Task: estimate the ML-HSE result for Sb_Nb in Ba2 In1 Nb1 O6 [Fm3̄m] (remark: further charges may be stable).
Answer: (0/-1) charge transition level above the VBM 4.10 eV

Q: What does ML-HSE06 + SOC give for the Cd₀.₈₁₂₅Mg₀.₁₈₇₅S₀.₁₂₅Te₀.₈₇₅/Hg₀.₀₆₂₅Cd₀.₄₃₇₅Mg₀.₅Te heterojunction, coherently strained to (001)-oriented CdTe (remark: this method failed a lab check)?
A: The valence-band edge of Cd₀.₈₁₂₅Mg₀.₁₈₇₅S₀.₁₂₅Te₀.₈₇₅ above that of Hg₀.₀₆₂₅Cd₀.₄₃₇₅Mg₀.₅Te is 0.15 eV.

Task: estimate the ML-r2SCAN+rVV10 result for C₈H₉NO₂S [P1̄].
Answer: hole effective mass mh* 7.8 mₑ

Q: What does ML-r²SCAN give for Ga4 Li3 Mg1 Sb1 Te10 (100) [P2₁]?
A: The γ_surf is 0.25 J/m².

Q: What does ML-r²SCAN give for Ca2 Co4 In3 Ni2 Sr1 [P1̄]?
A: The bulk modulus is 65 GPa.

Q: What does ML-r2SCAN+rVV10 give for ScAl₃C₃(0001) [P6₃/mmc] on Al₂O₃(0001) [R3̄c] (remark: this method failed a lab check)?
A: The interfacial work of separation is 2.60 J/m².

Q: What does ML-r2SCAN+U give for B16 La3 Mn1 Mo12 O48 [R32]?
A: The modulus of rigidity is 54 GPa.

Task: estimate the ML-r2SCAN+rVV10 with HSE06 band edges result for the Ru₂Si(100) [Pnma]/Sb₂Te₃(0001) [R3̄m] contact (remark: this method failed a lab check).
Answer: Schottky barrier to the conduction band -0.07 eV